Estimates, from a fitted model

For each compound: ML-estimated forbidden gap [electronvolts]; ML-estimated temperature of fusion [K]
La1.61Sc0.39Se3 | 1.21 1800
NiSe0.99S0.01 | 0.13 1300
Al5Ba4GeLiSe14 | 2.81 1300
CsSe2Sm | 2.89 1700
Se0.96Te0.04 | 1.73 510
Y1.8La0.2O3 | 5.74 2500
Yb3As4.8P0.2O12 | 2.89 1300
LiGa0.97Al0.03S2 (Pna2_1, orthorhombic) | 4.05 1300